# Properties predicted by machine learning for real and hypothetical materials

We ran ML-r2SCAN with HSE06's shift on amorphous (TeO$_2$)$_{0.77}$(WO$_3$)$_{0.23}$ (remark: a learned potential made the glass; this method failed a lab check) and found that its predicted Tauc bandgap E$_g$ is 3.52 eV.
When amorphous Ti59Mo41 oxynitride with 23% N is calculated with ML-r2SCAN with HSE06's shift (remark: a learned potential made the glass; this method failed a lab check), the predicted Tauc bandgap E$_g$ is 3.23 eV.
We ran ML-r2SCAN with HSE06's shift on amorphous Ge$_{15}$As$_{47}$Se$_{38}$ (remark: a learned potential made the glass; this method failed a lab check) and found that its predicted Tauc bandgap E$_g$ is 1.22 eV.
We ran ML-r2SCAN with HSE06's shift on amorphous Hf58Y29Mo13 oxide (remark: a learned potential made the glass; this method failed a lab check) and found that its predicted Tauc bandgap E$_g$ is 4.04 eV.
We ran ML-r2SCAN with HSE06's shift on amorphous (La$_2$O$_3$)$_{0.72}$(Y$_2$O$_3$)$_{0.28}$ (remark: a learned potential made the glass; this method failed a lab check) and found that its predicted Tauc bandgap E$_g$ is 4.95 eV.
When amorphous P17Se83 is calculated with ML-r2SCAN with HSE06's shift (remark: a learned potential made the glass; this method failed a lab check), the predicted Tauc bandgap E$_g$ is 1.51 eV.
When amorphous (HfO$_2$)$_{0.599}$(Al$_2$O$_3$)$_{0.198}$(SiO$_2$)$_{0.204}$ is calculated with ML-r2SCAN with HSE06's shift (remark: a learned potential made the glass; this method failed a lab check), the predicted Tauc bandgap E$_g$ is 5.81 eV.
When amorphous Si$_{0.68}$Al$_{0.2}$B$_{0.12}$O$_{1.338}$N$_{0.335}$ is calculated with ML-r2SCAN with HSE06's shift (remark: a learned potential made the glass; this method failed a lab check), the predicted Tauc bandgap E$_g$ is 5.88 eV.
We ran ML-r2SCAN with HSE06's shift on amorphous (ZrO$_2$)$_{0.5}$(TiO$_2$)$_{0.436}$(La$_2$O$_3$)$_{0.064}$ (remark: a learned potential made the glass; this method failed a lab check) and found that its predicted Tauc bandgap E$_g$ is 4.35 eV.
When amorphous (ZnO)$_{0.67}$(SiO$_2$)$_{0.18}$(WO$_3$)$_{0.15}$ is calculated with ML-r2SCAN with HSE06's shift (remark: a learned potential made the glass; this method failed a lab check), the predicted Tauc bandgap E$_g$ is 3.91 eV.
When amorphous Hf63Zr28Sr9 oxide is calculated with ML-r2SCAN with HSE06's shift (remark: a learned potential made the glass; this method failed a lab check), the predicted Tauc bandgap E$_g$ is 5.33 eV.
When amorphous Sn$_{41}$As$_{11}$Te$_{48}$ is calculated with ML-r2SCAN with HSE06's shift (remark: a learned potential made the glass; this method failed a lab check), the predicted Tauc bandgap E$_g$ is 0.36 eV.
We ran ML-r2SCAN with HSE06's shift on amorphous Si72Ta28 oxide (remark: a learned potential made the glass; this method failed a lab check) and found that its predicted Tauc bandgap E$_g$ is 5.38 eV.
We ran ML-r2SCAN with HSE06's shift on amorphous (SiO$_2$)$_{0.68}$(ZrO$_2$)$_{0.32}$ (remark: a learned potential made the glass; this method failed a lab check) and found that its predicted Tauc bandgap E$_g$ is 5.84 eV.
When amorphous (SiO$_2$)$_{0.624}$(B$_2$O$_3$)$_{0.156}$(TiO$_2$)$_{0.22}$ is calculated with ML-r2SCAN with HSE06's shift (remark: a learned potential made the glass; this method failed a lab check), the predicted Tauc bandgap E$_g$ is 4.97 eV.
We ran ML-r2SCAN with HSE06's shift on amorphous (SnO$_2$)$_{0.716}$(In$_2$O$_3$)$_{0.102}$(SiO$_2$)$_{0.148}$(Ga$_2$O$_3$)$_{0.034}$ (remark: a learned potential made the glass; this method failed a lab check) and found that its predicted Tauc bandgap E$_g$ is 2.52 eV.
When amorphous (SiO$_2$)$_{0.726}$(ZrO$_2$)$_{0.147}$(B$_2$O$_3$)$_{0.053}$(TiO$_2$)$_{0.074}$ is calculated with ML-r2SCAN with HSE06's shift (remark: a learned potential made the glass; this method failed a lab check), the predicted Tauc bandgap E$_g$ is 5.15 eV.
We ran ML-r2SCAN with HSE06's shift on amorphous La$_{18}$Te$_{82}$ (remark: a learned potential made the glass; this method failed a lab check) and found that its predicted Tauc bandgap E$_g$ is 0.92 eV.
We ran ML-r2SCAN with HSE06's shift on amorphous (Al$_2$O$_3$)$_{0.59}$(Ta$_2$O$_5$)$_{0.41}$ (remark: a learned potential made the glass; this method failed a lab check) and found that its predicted Tauc bandgap E$_g$ is 4.93 eV.
We ran ML-r2SCAN with HSE06's shift on amorphous Hf58Lu28Ni14 oxide (remark: a learned potential made the glass; this method failed a lab check) and found that its predicted Tauc bandgap E$_g$ is 4.87 eV.
When amorphous (La$_2$O$_3$)$_{0.66}$(Nb$_2$O$_5$)$_{0.34}$ is calculated with ML-r2SCAN with HSE06's shift (remark: a learned potential made the glass; this method failed a lab check), the predicted Tauc bandgap E$_g$ is 4.70 eV.
When amorphous (TiO$_2$)$_{0.84}$(Al$_2$O$_3$)$_{0.064}$(ZrO$_2$)$_{0.096}$ is calculated with ML-r2SCAN with HSE06's shift (remark: a learned potential made the glass; this method failed a lab check), the predicted Tauc bandgap E$_g$ is 4.06 eV.
We ran ML-r2SCAN with HSE06's shift on amorphous Si18.1Zn15.8Te4.6O61.4 (remark: a learned potential made the glass; this method failed a lab check) and found that its predicted Tauc bandgap E$_g$ is 4.27 eV.
We ran ML-r2SCAN with HSE06's shift on amorphous Ge41Nb39Ti20 oxide (remark: a learned potential made the glass; this method failed a lab check) and found that its predicted Tauc bandgap E$_g$ is 4.44 eV.